Predictions of a model fitted to DFT.

[ML-r2SCAN] Ba₃Si/a-ZrO₂ interface (remark: a learned potential made the glass; this method failed a lab check): effective work function = 3.5 eV
[ML-r2SCAN+rVV10 on a learned potential's paths] hexagonal La₃CuGeSe₇ (space group P6₃), interstitial Cu diffusion, ion charge: 1, path: the easiest: migration barrier = 0.3 eV
[ML-r2SCAN+rVV10 with HSE06 band edges] single-layer GeS contacted by Pt(111) (remark: this method failed a lab check): electron barrier = 1.2 eV
[ML-r2SCAN] hexagonal RaSn (space group P6₃/mmc): bulk modulus = 25 GPa
[ML-r2SCAN+rVV10] amorphous 76ZrO₂–24TeO₂ (mol%) (remark: a learned potential made the glass): formation energy = -3.0 eV/atom
[ML-r2SCAN+rVV10] Pt(111) on OsB₂(210) (remark: this method failed a lab check): work of separation = 3.7 J/m²
[ML-r2SCAN] monoclinic V₃PdS₅ (space group C2/m): bulk modulus = 85 GPa
[ML-r2SCAN+rVV10] amorphous Li₂₀Se₈₀ (remark: a learned potential made the glass): Young's modulus = 18 GPa
[ML-r2SCAN] Ti3Zn2Ru4O18 (space group C2/m): hole mass = 4 m_e
[ML-r2SCAN+rVV10] Re(0001)/Bi₂O₂Se(101) interface (remark: this method failed a lab check): work of separation = 1.6 J/m²
[ML-r2SCAN] tetragonal Ni₆GaSe₂ (space group I4mm): shear modulus = 59 GPa
[ML-r2SCAN] Pd8PtGe2 (space group C2/m): predicted band gap = 0.0 eV
[ML-HSE06] monoclinic RbMgLaP₂ (space group P2/m): predicted band gap = 1.7 eV
[ML-r2SCAN+U] monoclinic Sr₂CoPdO₄ (010) surface (space group Pc): surface energy = 0.8 J/m²
[an ML model of a learned potential] amorphous Sb16Si10Te50S24: density = 4.7 g/cm³
[ML-r2SCAN] amorphous 41.7Ga₂O₃–48.5GeO₂–9.8Al₂O₃ (mol%) (remark: a learned potential made the glass): static dielectric constant = 10
[ML-r2SCAN+rVV10 with HSE06 band edges] Ag(001) on K-terminated KMgF₃(001): electron barrier = 5.3 eV
[ML-r2SCAN with HSE06 band edges] monoclinic FeO₃ (space group P2₁/c), Oᵢ, in the growth limit that most favours this defect (remark: further charges may be stable): formation energy with Fermi level in mid gap = 1.6 eV
[ML-r2SCAN] NiSi₂ contact to AlGaN₂(0001): interface energy = 1.2 J/m²
[ML-r2SCAN+rVV10] CuInO₂(112̄0)/W₂C(111) interface (remark: this method failed a lab check): work of separation = 3.1 J/m²
[ML-r2SCAN] ZnGa4Sb4S (space group R3m), (11-20) surface, from the bulk band edges: ionization energy = 4.6 eV
[ML-r2SCAN] tetragonal Hf₂PdSb₃ (001) surface (space group P4̄m2): adsorption energy of F by r2SCAN = -1.0 eV
[ML-r2SCAN] Co6P5Ge (space group Immm): predicted band gap = 0.0 eV
[ML-r2SCAN] monoclinic La₂N₂Se (space group C2/c), temperature: 300 K: isotopically pure lattice thermal conductivity = 3.2 W/(m K)
[ML-r2SCAN] triclinic Mg₃₂ZnGa₈Cu₇Pd₁₆ (space group P1̄): plasma frequency = 4.8 eV
[ML-r2SCAN] hexagonal Zr₃Ir₂Sn₃ (101̄0) surface (space group P6̄2m): work function = 4.2 eV
[ML-r2SCAN+rVV10] Cu₃Au(111)/Cu₂HgSiS₄(010) interface (remark: this method failed a lab check): work of separation = 1.0 J/m²
[ML-r2SCAN] orthorhombic CsZnPdF₅ (space group Imma): electron effective mass = 3 electron masses
[ML-r2SCAN+rVV10] HfSe₃(001)/PrN(100) interface (remark: this method failed a lab check): work of separation = 0.7 J/m²
[ML-r2SCAN+rVV10 with HSE06 band edges] hexagonal CdS(0001)A covered by Fe(110) (remark: this method failed a lab check): electron barrier = 0.4 eV
[ML-r2SCAN] monoclinic As₄Ta₃O₂ (space group C2/m): formation energy = -1.2 eV per atom
[ML-r2SCAN] orthorhombic TmPtIr (space group Pnma): bulk modulus = 190 GPa